Source of all values: a machine-learned model estimating the named method's output, not calculations or measurements. Some random noise has been added.

Density functional theory with ML-predicted r2SCAN meta-GGA puts the interface segregation energy for a single gold interstitial located at the Si(111)/ScRu (relaxed from COD 1523180) boundary (remark: an idealized interface) at -2.08 eV.
At the ML-predicted HSE06 hybrid DFT level, the binding energy (drop in energy from two distant neutral defects to one neutral pair) for one scandium atom adsorbed on the sheet immediately neighbouring the fluorine adatom in 1L MoS2 is 5.1 eV.
Here the segregation energy (negative when the best interface site is more stable than a site inside the semiconductor) for tellurium on a host lattice site at the boundary between Si(110) and a film of Cu3Se2 (remark: an idealized interface) is given by ML-predicted r2SCAN meta-GGA as -1.9 eV.
What does ML-predicted HSE06 hybrid DFT give for the binding energy (positive if they attract) (between neutral defects) of the Te-Zn pair (Te_S–Zn_Mo) in 2H-MoS₂ (P6₃/mmc)? 0.5 eV.
Note that the ML-predicted HSE06 hybrid DFT pairing energy (energy released on pairing) for neutral pair from neutral constituents for Te on Ge's site next to W on Ge's site in diamond-cubic Ge (Fd-3m) is 1.92 eV.
The ML-predicted HSE06 hybrid DFT prediction for the complex binding energy (> 0 is attractive) for neutral defects of the Mo–Ru complex (Mo_i–Ru_Al) in zincblende aluminum arsenide (F-43m, No. 216) is about 1.79 eV.
[ML-predicted HSE06 hybrid DFT] The binding energy (positive if they attract) (between neutral defects) for interstitial Pd next to interstitial Sc in zinc-blende SiGe (F-43m, an ordered alloy) is about 1.3 eV.
